However they are worded, all statements below give machine-learned estimates of the named method's results, not calculations or measurements. Some random noise has been added.

For the nearest-neighbour pair of the O interstitial and Zn on a host lattice site in diamond (remark: all defects neutral), the pair binding energy at the estimated HSE06 level of theory is 2.7 eV.
For a system consisting of the 1NN complex of a single S interstitial with the Fe_i defect in BN (F-43m), the estimated HSE06 pair binding energy (neutral charge states, negative if unbound) is 4.5 eV.
With the estimated HSE06 functional, the pair binding energy (energy of the isolated neutral defects minus that of the neutral pair) for the nearest-neighbour pair of one Zn atom in an interstitial position and an interstitial Nb atom in GeO2 (P42/mnm) works out to -0.69 eV.
The estimated HSE06 prediction for the neutral binding energy (referenced to the two isolated neutral defects, positive if pairing is favoured) of a pair of adjacent defects in rock-salt MgO comprising an extra Al atom between lattice sites and an interstitial Co atom is 3.7 eV.
With exchange and correlation described by estimated HSE06, the binding energy (neutral pair relative to its separate neutral parts, positive if bound) for the S_N substitutional defect with substitutional S on the N site as its nearest neighbour in GaN is 0.58 eV.
The value we adopt for the estimated HSE06 pairing energy (isolated neutral defects minus neutral pair, positive if bound) of a defect pair in rutile SnO2 with the Na_Sn substitutional defect next to an extra Cr atom between lattice sites is about 7.06 eV.
Method: estimated HSE06; property: binding energy; structure: the 1NN complex of a single Bi atom replacing O with interstitial Ni in MgO (remark: all defects neutral); value: about 5.26 eV.
The value we adopt for the estimated HSE06 pair binding strength (energy by which the neutral pair lies below its separate neutral constituents) of one vanadium atom in an interstitial position adjacent to one N atom in place of a host Se atom in bulk 2H-WSe2 is 2.7 eV.
Within the estimated HSE06 approximation, the neutral complex binding energy for W at an interstitial site paired with the Pt interstitial at nearest-neighbour distance in InGaAs2 takes the value 1.3 eV.
